K7La6YPaS16 [R-3m], (10-14) surface | ML-r²SCAN+rVV10 | specific surface energy 0.59 J/m2